1. hexagonal HfBr₃ (hafnium tribromide) [P6₃/mcm], (101̄0) slab: an ML model of the study of adsorption in HSE06+D4 (starting from r²SCAN+rVV10's structures) adsorption energy E_ads of CO calculated using HSE06 with the D4 dispersion correction -0.3 eV